# Neural-network predictions for known or invented materials (not calculations)

crystal; symmetry; functional; static dielectric constant ε0
MnScInF6; P312; ML-r²SCAN+U+rVV10 and HSE06; 13.2